Properties predicted by machine learning (not calculations):

formula  theory  remark  work of separation [J m⁻²]
Ca(111) on LiTaO3(11−20) (lithium niobate structure)  ML-r²SCAN+rVV10  this method failed a lab check  1.76
Na(110) on V2C(110) (ζ-Fe2N structure)  ML-r²SCAN+rVV10  this method failed a lab check  1.34
Ir(001) on MoSi2(001) (molybdenum disilicide structure)  ML-r²SCAN+rVV10  this method failed a lab check  5.54
Pt(001)/anti-rutile-type Ti₂N(101)  ML-r²SCAN+rVV10  this method failed a lab check  4.74
Ag(001)/Si-terminated X1 oxyorthosilicate-type La₂SiO₅(010)  ML-r²SCAN+rVV10  this method failed a lab check  0.67
Pd(001)/rock salt-type TaC(110)  ML-r²SCAN+rVV10  this method failed a lab check  4.53
Pb(111)/Ta-terminated 211 MAX-type Ta₂AlC(0001)  ML-r²SCAN+rVV10  this method failed a lab check  2.73
RuAl(110)/MnP-type NiSi(210)  ML-r²SCAN+rVV10  this method failed a lab check  3.65
Sn(100) on TiB(210) (FeB structure)  ML-r²SCAN+rVV10  this method failed a lab check  2.21
Mo(110)/scheelite-type SrMoO₄(112)  ML-r²SCAN+rVV10  this method failed a lab check  1.34
Ru(0001)/zabuyelite-type Li₂CO₃(001)  ML-r²SCAN+rVV10  this method failed a lab check  0.49
Zr(0001)/Ti-terminated 211 MAX-type Ti₂AlC(0001)  ML-r²SCAN+rVV10  this method failed a lab check  4.00
CuAu(101)/orthorhombic perovskite-type YAlO₃(100)  ML-r²SCAN+rVV10  this method failed a lab check  1.09
Ni(001)/scheelite-type HfGeO₄(112)  ML-r²SCAN+rVV10  this method failed a lab check  2.12
Pd(111) on TaN-ended TaN(10−11) (tungsten carbide structure)  ML-r²SCAN+rVV10  this method failed a lab check  3.79
Fe(110)/TiAl-terminated antiperovskite-type Ti₃AlN(111)  ML-r²SCAN+rVV10  this method failed a lab check  4.90